This document contains no calculations or measurements, only machine-learned estimates of what each named method would give. Some random noise has been added.

With the ML-r2SCAN functional, the interface segregation energy for the B-on-Si substitution at the interface between Mg<sub>2</sub>La and silicon(111) (remark: an idealized interface) works out to about -0.6 eV.
For an interface between niobium digermanide and silicon(110) containing the B_i defect (remark: an idealized interface), the segregation energy (dopant energy at the best interface site minus that inside the semiconductor) at the ML-r2SCAN level of theory is -3.5 eV.
ML-r2SCAN predicts the segregation energy for the trichromium silicide/silicon(110) heterointerface hosting an extra Ti atom between lattice sites (remark: an idealized interface) to be about -2.82 eV.
The best-site segregation energy (interface minus semiconductor interior) for an interstitial Au atom placed at the titanium monosilicide-on-germanium(111) interface (remark: an idealized interface), according to ML-r2SCAN, is -3.1 eV.
Within the ML-r2SCAN approximation, the segregation energy for one Ta atom in an interstitial position placed at the erbium-on-silicon(111) interface (remark: an idealized interface) takes the value -1.4 eV.
The segregation energy (final minus initial energy as the dopant leaves the semiconductor interior for the best interface site) for Se substituting for Ge at the buried interface of calcium monosilicide-covered germanium(001) (remark: an idealized interface), according to ML-r2SCAN, is -4.9 eV.
If you need the solute segregation energy (energy with the dopant at its preferred interface site less that with it in the semiconductor) for the zinc (hcp)/silicon(110) heterointerface hosting interstitial C (remark: an idealized interface), ML-r2SCAN gives -1.3 eV.
